These calculated values have been blurred a little, so none is exact.

We consider F-43m GaP(110) on P3121 GeO2(10-10), for which the approximate r2SCAN+rVV10 interface separation energy is 1.68 J/m^2.
Approximate r2SCAN+rVV10 work of interfacial separation per unit area for palladium(001) on a β-NaFeO2-structured magnesium silicon nitride (010) substrate (remark: this method failed its lab check): about 1.96 J/m^2.
Note on a cubic gallium arsenide (110)/hexagonal indium nitride (11-20) junction: interface separation energy with approximate r2SCAN+rVV10 is about 1.3 J/m^2.
At the approximate r2SCAN+rVV10 level, the interface separation energy for P-421c Pd4S(001) on Pnna GeAsSe(001) (remark: this method failed a lab check: work of separation) is about 1.9 J/m^2.
The interface separation energy obtained with approximate r2SCAN+rVV10 for I-42d SiO2(100) on P-4m2 AlGaAs2(100) [zincblende (110)] is 2.1 J/m^2.
